Estimates for ideal, clean interfaces

I4/mmm ZrAl3(101) on P3121 Te(10-10) was studied in ML-predicted r²SCAN+rVV10 (remark: this method failed a lab check: work of separation), where its work of separation W$_{sep}$ equals 1.76 J/m².